According to ML-r²SCAN, LaYMg₂Cu₈ in No. 216 has an RMS Fermi velocity of 4.0 ×10⁵ m/s.
According to ML-r2SCAN with HSE06 band edges, K_Ba in Ba₂Sr₂As₂O in No. 139 (in the growth that favours it most) (remark: further charges may be stable) has an E_form at the VBM (q = -1) of 0.8 eV.